Surrogate-model predictions

compound  symmetry  system  method  remark  +2/+1 level, VBM-referenced [eV]
wurtzite ZnO  P63mc  nearest-neighbour configuration of one Fe atom in an interstitial position and the Ga-on-Zn substitution  ML-predicted HSE06  shallow levels aren't counted  1.95